Estimated by a model fitted to DFT

ML-estimated DFT-HSE06 gives Te interstitial migration in bixbyite Y2O3 in Ia-3, no. 206 (doubly positive) a migration barrier of 1.57 eV. estimated DFT-r2SCAN predicts that Pd interstitial migration in polar orthorhombic HfO2 in Pca2_1, no. 29 (doubly positive) has a migration barrier of 2.18 eV. ML-estimated DFT-r2SCAN predicts that Pt interstitial migration in wurtzite BeO in P6_3mc, no. 186 (doubly positive) has a migration barrier of 1.68 eV. ML-predicted DFT-r2SCAN predicts that Cu interstitial migration in corundum Al2O3 in R-3c, no. 167 (net charge 0) has a migration barrier of 1.46 eV. surrogate DFT-r2SCAN predicts that Br interstitial migration in rhombohedral YOF in R-3m, no. 166 (singly negative) has a migration barrier of 1.47 eV. ML-predicted DFT-r2SCAN predicts that S migration by the vacancy mechanism in NiSi2 in Fm-3m (fluorite-type, on Si's site, paired with a vacancy of Si) has a migration barrier of 1.53 eV. ML-predicted DFT-r2SCAN gives Si migration by the interstitial mechanism in ZnTe in F-43m (zinc-blende, charge +2) a migration barrier of 0.71 eV. estimated DFT-r2SCAN gives vacancy-assisted diffusion of substitutional Cu on Si sites in fluorite-type CoSi2 in Fm-3m, no. 225 a migration barrier of 1.68 eV. estimated DFT-r2SCAN gives vacancy-assisted diffusion of substitutional H on W sites in W a migration barrier of 1.18 eV. estimated DFT-r2SCAN predicts that Pt interstitial migration in hexagonal BN in P6_3/mmc, no. 194 (doubly positive) has a migration barrier of 0.55 eV. estimated DFT-r2SCAN gives vacancy-assisted diffusion of substitutional Li on Ga sites in GaAs (net charge -5) a migration barrier of 1.8 eV. surrogate DFT-r2SCAN gives Zr interstitial migration in rutile SnO2 in P4_2/mnm, no. 136 (doubly positive) a migration barrier of 1.55 eV.